formula	theory	remark	result
β-AlIn0.25Ga0.75O3/β-Ga2O3 on β-Ga2O3(−201)	an ML model of a dielectric-dependent hybrid+SOC	this method failed a lab check	CBO (β-Ga2O3 − β-AlIn0.25Ga0.75O3) -0.64 eV
NaSbO3–LaAlxSc1−xO3 (x = 0.5) heterointerface, (001) orientation, at the in-plane lattice constant of PbSnO3	an ML model of a dielectric-dependent hybrid+SOC	this method failed a lab check	CBO (LaAl0.5Sc0.5O3 − NaSbO3) 3.82 eV
SrHfO3/BaZr0.75Ti0.25O3 on Ba0.5Pb0.5ZrO3(001)	an ML model of a dielectric-dependent hybrid+SOC	this method failed a lab check	CBO (BaZr0.75Ti0.25O3 − SrHfO3) -1.82 eV
YxBi1−xScO3 (x = 0.5)–BaTiO3 heterointerface, (001) orientation, at the in-plane lattice constant of Sr0.5Pb0.5SnO3	an ML model of a dielectric-dependent hybrid+SOC	this method failed a lab check	CBO (BaTiO3 − Y0.5Bi0.5ScO3) -1.56 eV
SrHfO3/NaSbO3 on PbTiO3(001)	an ML model of a dielectric-dependent hybrid+SOC	this method failed a lab check	CBO (NaSbO3 − SrHfO3) -3.65 eV
NaNbO3/LaGaO3 on KTaO3(001)	an ML model of a dielectric-dependent hybrid+SOC	this method failed a lab check	CBO (LaGaO3 − NaNbO3) 2.26 eV
Sr0.5Pb0.5Zr0.25Ge0.75O3/K0.5Ag0.5TaO3 on KNbO3(001)	an ML model of a dielectric-dependent hybrid+SOC	this method failed a lab check	CBO (K0.5Ag0.5TaO3 − Sr0.5Pb0.5Zr0.25Ge0.75O3) -0.55 eV
LaAlxSc1−xO3 (x = 0.75)–PbTiO3 heterointerface, (001) orientation, at the in-plane lattice constant of SrHfO3	an ML model of a dielectric-dependent hybrid+SOC	this method failed a lab check	CBO (PbTiO3 − LaAl0.75Sc0.25O3) -2.45 eV